Machine-learning estimates, not calculations

[ML-predicted r²SCAN+rVV10] tetragonal Ir3Si(101)/trigonal Pr2O2S(0001) interface (remark: this method failed a lab check: work of separation): work of separation = 1.7 J m-2
[ML-predicted r²SCAN+rVV10] Fm-3m ZrC(100) on I4/mcm V5Si3(100): work of separation = 4.7 J m-2
[ML-predicted r²SCAN+rVV10] cubic ZrRh3(100)/cubic Laves phase ZrW2(111) interface: work of separation = 5.8 J m-2
[ML-predicted r²SCAN+rVV10] monazite-type LaVO4(010)/cubic Ca3SnO(110) interface: work of separation = 1.1 J m-2
[ML-predicted r²SCAN+rVV10] monoclinic CuNbO3(021)/trigonal BaMg2P2(10-11) interface: work of separation = 1.2 J m-2
[ML-predicted r²SCAN+rVV10] tetragonal TaO2(100)/trigonal BaMg2Bi2(0001) interface (remark: this method failed a lab check: work of separation): work of separation = 0.8 J m-2
[ML-predicted r²SCAN+rVV10] cubic LaSn3(100)/trigonal HfTe2(0001) interface: work of separation = 0.9 J m-2
[ML-predicted r²SCAN+rVV10] hexagonal Sr(10-10)/hexagonal YGa2(10-11) interface: work of separation = 1.5 J m-2